Estimates for ideal, clean interfaces

ML-estimated r²SCAN+rVV10 predicts that rock-salt GdSb (100) with a TaN (11-20) [P-62m] overlayer has a work of separation per unit area of 2 J m⁻². ML-estimated r²SCAN+rVV10 predicts that cubic BaMoO3 (110) with an orthorhombic SrRuO3 (100) overlayer has a work of separation per unit area of 3.7 J m⁻². ML-estimated r²SCAN+rVV10 gives L12 VRh3 (111) with a fcc Al (100) overlayer a work of separation per unit area of 4.3 J m⁻². ML-estimated r²SCAN+rVV10 gives SiO2 (101) [P4_12_12] with an orthorhombic TiGe2 (010) overlayer (remark: this method failed a lab check: work of separation) a work of separation per unit area of 2.1 J m⁻². ML-estimated r²SCAN+rVV10 predicts that I-42m V3S(100) on Fddd RuGa2(010) (remark: this method failed a lab check: work of separation) has a work of separation per unit area of 3.1 J m⁻². ML-estimated r²SCAN+rVV10 gives cubic FeCo (110) with an orthorhombic Ru5Si3 (100) overlayer a work of separation per unit area of 4.3 J m⁻². ML-estimated r²SCAN+rVV10 gives rhombohedral CuInO2 (11-20) with a fcc Pd (111) overlayer (remark: this method failed a lab check: work of separation) a work of separation per unit area of 1.9 J m⁻². ML-estimated r²SCAN+rVV10 gives cubic InP (110) with a tetragonal TiAl (110) overlayer (remark: this method failed a lab check: work of separation) a work of separation per unit area of 1.9 J m⁻². ML-estimated r²SCAN+rVV10 predicts that La (111) bonded to LiAlO2 (100) (remark: this method failed a lab check: a work of adhesion's change between two substrates) has an interface separation energy of 0.5 J m⁻². ML-estimated r²SCAN+rVV10 gives orthorhombic VB (010) with a rutile IrO2 (101) overlayer a work of separation per unit area of 5.2 J m⁻². ML-estimated r²SCAN+rVV10 gives Pm-3m CoAl(110) on Ccce AuSn4(001) a work of separation per unit area of 2 J m⁻². ML-estimated r²SCAN+rVV10 gives Immm Ti3B4(001) on P21/c LaVO4(001) (remark: this method failed a lab check: work of separation) a work of separation per unit area of 2.1 J m⁻².